At the ML-r2SCAN meta-GGA level, YTi6In4 intermetallic (R-3m) shows an interband contribution to ε2 at 0.5 eV of 50.